Neural-network predictions for possibly hypothetical materials (not calculations):

At the ML-r2SCAN+rVV10 level, glassy Se40Te31Ge20Si9 (remark: a learned potential made the glass) shows a Young's modulus of 16.6 GPa.